Every entry in this file is a machine-learned estimate of what the listed functional would return, not a calculated or measured result. Some random noise has been added.

The table lists the ML-estimated r2SCAN interfacial work of separation (both surfaces relaxed, impurity retained by the one that binds it more strongly) for NiAl(110)/rutile-type MgF2(100) with 3.6 B atoms per square nanometre between film and substrate (remark: not checked against measurements) as 0.1 J/m2.
The ML-estimated HSE06 functional places the binding energy (drop in energy from two distant neutral defects to one neutral pair) for the first-neighbour pair formed by the La-on-Si substitution and one O atom in place of a host Si atom in Si (Fd-3m) at 3.4 eV.
Applied to an overlayer of Ca(111) on Ti-ended Ti2AlC(0001) (211 MAX structure) with H at a coverage of 1.86 ML at the buried interface (remark: not checked against measurements), ML-estimated r2SCAN gives the work of separation after relaxation as 1.4 J/m².
If you need the interstitial-to-cluster binding energy for the Al interstitial held at a complex of one vacancy and one Te on adjoining lattice sites in Si (Fd-3m) (remark: all defects neutral), ML-estimated HSE06 gives about 5.4 eV.
Property: association energy (energy released on pairing, with all species neutral); system: Mo substituting for Si and substitutional Mn side by side in Si; ML-estimated HSE06 value: about 1.7 eV.
The pair binding energy (energy of the isolated neutral defects minus that of the neutral pair) for one Nb atom in an interstitial position next to Au occupying one Si site in silicon, according to ML-estimated HSE06, is 2.0 eV.
When the defect in Si made by adding the Ta interstitial to a monovacancy with two Zn substituted in its first shell is treated with ML-estimated HSE06, the trapping energy (energy released when the neutral cluster binds one more neutral interstitial) is about 2.60 eV.
The short answer is that the ML-estimated HSE06 defect binding energy (pair and separate parts all uncharged, positive means bound) for the Cr_i defect directly beside the Pt interstitial in hexagonal La2O3 is about 0.98 eV.
For an adsorbed Cl atom with an extra Hf atom on the monolayer as its nearest neighbour in monolayer MoSe2, the neutral-pair binding energy at the ML-estimated HSE06 level of theory is 3.06 eV.
For the work of separation (relaxed separated slabs minus the joined interface, per unit area, with the impurity on its preferred side) of NiAl(110) on B-ended aluminium diboride-type ZrB2(0001) with 1.4e15 atoms/cm² of Cl where the two meet (remark: this method has passed no lab check, and failed one on pairs that react), ML-estimated r2SCAN+rVV10 yields about 1.8 J/m².
The work of separation (relaxed, with the impurity staying on whichever surface gives the lower energy) obtained with ML-estimated r2SCAN+rVV10 for a film of Fe(110) on rock salt-type NaCl(110) with Si at a coverage of 1/2 ML at the interface (remark: this method failed a lab check: a work of adhesion's change between two substrates) is 0.6 J/m2.
Method: ML-estimated r2SCAN; property: segregation energy per atom (most stable interface position minus a position inside the semiconductor); structure: Mg substituting for Si at the junction of Ni2In3 and Si(001) (remark: an idealized interface); value: about -3.1 eV.
For the relaxed work of separation (impurity left on the energetically preferred surface) for a layer of Cu(111) on a substrate of Ti-ended TiB2(0001) (aluminium diboride structure) with B impurities at 9.8e14 cm⁻² sandwiched between them (remark: not checked against measurements), the ML-estimated r2SCAN value is 3.61 J/m².
